Crystal; Symmetry; Case; Method; Result
cubic BaFe2S4(100); Fd-3m, No. 227; -; ML-r2SCAN; adsorption energy of OOH calculated with the r²SCAN functional 3.78 eV
Ti4Ni3B3; P3m1; (0001) surface; ML-r2SCAN; adsorption energy of OOH calculated with the r²SCAN functional 2.51 eV
orthorhombic AlHf2NZr(112); Cmcm, No. 63; -; ML-BEEF-vdW, on RPBE's structures; BEEF-vdW-computed energy of adsorption for OH -2.27 eV
CsMg; R-3m; (0001) surface; ML-r2SCAN; adsorption energy of NH3 calculated with the r²SCAN functional -0.43 eV